Machine-learning estimates, not calculations

1. cubic NbFeSb(110)/orthorhombic PbZrO₃(100) interface: estimated r2SCAN+rVV10 ideal work of separation 1.09 J/m^2